Within ML-DFT-r2SCAN, the Ba–Ga exchange defect in Ba3ScIn2Ga [P222_1, #17] (charge: 0) is found to have a close anti-site pair energy of 1.89 eV.